Calculated results with some random noise added

According to approximate HSE06, a complex of a Li interstitial and substitutional Ti on the Hf site (Li(i)–Ti(Hf)) in monoclinic HfO2 in P21/c has a binding energy for Ti(Hf)^{2-} + Li(i)^{+} → (Ti(Hf)–Li(i))^{-} (positive means attraction) of 1.05 eV.